# Approximate values from a learned model for known or invented materials (not first-principles results)

With ML-DFT (r2SCAN), we obtain for MnPtZr4 in R-3, No. 148 a stiffness coefficient c44 of 31.7 GPa.
With ML-DFT (r2SCAN), we obtain for Cs3Nb5O30Rb2U5 in P2_1/c, No. 14 a stiffness coefficient c44 of 24.3 GPa.
Calculations on Ti3NbAlMo3 in P4/mmm with ML-DFT (r2SCAN) yield a stiffness coefficient c44 of 41.2 GPa.
With ML-DFT (r2SCAN), we obtain for P12Rh19Y5 in P-62m, No. 189 a stiffness coefficient c44 of 72.5 GPa.
Calculations on Ir4La2Zn5 in Fmmm, No. 69 with ML-DFT (r2SCAN) yield a stiffness coefficient c44 of 49.8 GPa.
With ML-DFT (r2SCAN), we obtain for Cu5F9Ni2O4Sc in P3, No. 143 a stiffness coefficient c44 of 37.1 GPa.
With ML-r2SCAN+rVV10, we obtain for Ba2PdRh in R3m a stiffness coefficient c44 of 0.8 GPa.
Calculations on Li2SnTi in Ama2, No. 40 with ML-DFT (r2SCAN) yield a stiffness coefficient c44 of 40.7 GPa.
Calculations on RhTi5Zr4 in P4/mmm, No. 123 with ML-DFT (r2SCAN) yield a stiffness coefficient c44 of 54.7 GPa.
With ML-DFT (r2SCAN), we obtain for Sr4In2AuAl in R-3m a stiffness coefficient c44 of 16.4 GPa.
Calculations on KCaFe4As4 in Cmmm with ML-DFT (r2SCAN) yield a stiffness coefficient c44 of 17.4 GPa.
Calculations on GeS5Sc6 in P6_322, No. 182 with ML-DFT (r2SCAN) yield a stiffness coefficient c44 of 74.2 GPa.
Calculations on CaCu2Mg3 in P6_3/mmc, No. 194 with ML-DFT (r2SCAN) yield a stiffness coefficient c44 of 24.2 GPa.
With ML-r2SCAN+rVV10 and r2SCAN, we obtain for In2Se4Zn in I-42m, No. 121 a stiffness coefficient c44 of 29.4 GPa.
With ML-DFT (r2SCAN), we obtain for CuMn6Pt2 in C2/m, No. 12 a stiffness coefficient c44 of 91.8 GPa.
Calculations on Ag4Mn8Pb9Ti27 in P4/mmm, No. 123 with ML-DFT (r2SCAN) yield a stiffness coefficient c44 of 50.3 GPa.
With ML-DFT (r2SCAN), we obtain for N4SrTi2 in Cmcm, No. 63 a stiffness coefficient c44 of 92.2 GPa.
Calculations on GaNiTi2 in P4/mmm, No. 123 with ML-DFT (r2SCAN) yield a stiffness coefficient c44 of 93.4 GPa.
Calculations on AuBaSe3Y in P2_1/m, No. 11 with ML-r2SCAN+rVV10 yield a stiffness coefficient c44 of 24.0 GPa.
Calculations on C4Se8V9 in R-3m, No. 166 with ML-DFT (r2SCAN) yield a stiffness coefficient c44 of 39.3 GPa.
With ML-DFT (r2SCAN), we obtain for KNa4Ca4(AsO4)4F in I4/m a stiffness coefficient c44 of 33.0 GPa.
Calculations on MgBe2N2 in P-4m2 with ML-DFT (r2SCAN) yield a stiffness coefficient c44 of 135.2 GPa.
With ML-DFT (r2SCAN), we obtain for La7Pt9SiV14 in Ia-3, No. 206 a stiffness coefficient c44 of 41.3 GPa.
With ML-r2SCAN+rVV10, we obtain for Ba4TeSe2S in Imma a stiffness coefficient c44 of 28.0 GPa.
With ML-DFT (r2SCAN), we obtain for BaLa5Pd2 in Immm, No. 71 a stiffness coefficient c44 of 10.1 GPa.
With ML-DFT (r2SCAN), we obtain for CaIn4Sn2Sr in P-6m2, No. 187 a stiffness coefficient c44 of 14.8 GPa.
With ML-r2SCAN+rVV10, we obtain for C6H14AgClS2O4 in P2_1/m, No. 11 a stiffness coefficient c44 of 6.4 GPa.
Calculations on La7Cu5 in C2/m with ML-DFT (r2SCAN) yield a stiffness coefficient c44 of 15.1 GPa.
With ML-DFT (r2SCAN), we obtain for Ni2Rh3Pt2 in C2/m a stiffness coefficient c44 of 140.2 GPa.
Calculations on FeIn3Ru4 in P4/mmm, No. 123 with ML-DFT (r2SCAN) yield a stiffness coefficient c44 of 116.7 GPa.
Calculations on Y6AsSe5 in C2/m with ML-DFT (r2SCAN) yield a stiffness coefficient c44 of 64.3 GPa.
Calculations on Al2IrRh2Sr in I4/m, No. 87 with ML-DFT (r2SCAN) yield a stiffness coefficient c44 of 53.4 GPa.